Estimates for ideal, clean interfaces

## ZrIr3(110) (Pm-3m) on a PbTe(100) (Fm-3m) substrate
ML-r2SCAN+rVV10 results
remark: this method failed a lab check: work of separation
interface separation energy: 2.4 J/m2

## P63/mmc Tm(10-10) on I4/mcm Pt3Ge(211)
ML-r2SCAN+rVV10 results
interface separation energy: 4.6 J/m2

## Zr9S2(001) (I41/amd) on an InOF(011) (Fddd) substrate
ML-r2SCAN+rVV10 results
remark: this method failed a lab check: work of separation
interface separation energy: 3.8 J/m2

## P63/mmc Os(0001) on P63/mmc Er(0001)
ML-r2SCAN+rVV10 results
interface separation energy: 4.4 J/m2

## Hf(0001) (P63/mmc) on a CaO2(001) (I4/mmm) substrate
ML-r2SCAN+rVV10 results
remark: this method failed a lab check: work of separation
interface separation energy: 9.8 J/m2

## WC(10-11) (P-6m2) on an AlB2(10-12) (P6/mmm) substrate
ML-r2SCAN+rVV10 results
interface separation energy: 3.9 J/m2

## Pb(001) on a V-terminated V3Si(111) (A15 structure) substrate
ML-r2SCAN+rVV10 results
remark: this method has passed no lab check, and failed one on pairs that react
work of interfacial separation per unit area: 2.3 J/m2

## Fm-3m Rh(110) on F-43m GaP(111)A
ML-r2SCAN+rVV10 results
remark: this method failed a lab check: work of separation
interface separation energy: 3.8 J/m2

## P21/c ZrO2(110) on I41/amd HfSiO4(110)
ML-r2SCAN+rVV10 results
interface separation energy: 1.3 J/m2

## P63mc ZnO(11-20) on P63/mmc LiNbO2(0001)
ML-r2SCAN+rVV10 results
interface separation energy: 1.4 J/m2

## KSmS2(10-14) (R-3m) on a SrMg2As2(10-11) (P-3m1) substrate
ML-r2SCAN+rVV10 results
interface separation energy: 0.6 J/m2

## Ta2AlC(0001) (P63/mmc) on a PtAl(111) (P213) substrate
ML-r2SCAN+rVV10 results
interface separation energy: 4.6 J/m2

## V(110) (Im-3m) on a LaCuOSe(102) (P4/nmm) substrate
ML-r2SCAN+rVV10 results
remark: this method failed a lab check: work of separation
interface separation energy: 2.3 J/m2

## Pt2Ge3(201) (Pnma) on a Be(10-10) (P63/mmc) substrate
ML-r2SCAN+rVV10 results
interface separation energy: 2.6 J/m2

## YCuO2(11-20) (P63/mmc) on a Cs2GeF6(111) (Fm-3m) substrate
ML-r2SCAN+rVV10 results
interface separation energy: 0.5 J/m2

## AuSn4(001) (Ccce) on a FeNi(101) (P4/mmm) substrate
ML-r2SCAN+rVV10 results
interface separation energy: 2.4 J/m2

## YGe3(010) (Cmcm) on a SrHfO3(010) (Pnma) substrate
ML-r2SCAN+rVV10 results
remark: this method failed a lab check: work of separation
interface separation energy: 2.4 J/m2

## RuIn3(101) (P42/mnm) on a TiS3(001) (P21/m) substrate
ML-r2SCAN+rVV10 results
interface separation energy: 0.9 J/m2

## ScAl3(111) (Pm-3m) on a Co2AlSi2(01-11) (P-3m1) substrate
ML-r2SCAN+rVV10 results
interface separation energy: 2.6 J/m2

## TmTl(111) (Pm-3m) on a RbIO3(11-20) (R3m) substrate
ML-r2SCAN+rVV10 results
remark: this method failed a lab check: work of separation
interface separation energy: 2.9 J/m2